{"formula": "Ni₃BaGe₂", "sg": "P2₁/m", "xc": "ML-r2SCAN", "cohesive energy of the solid [eV/atom]": 4.36}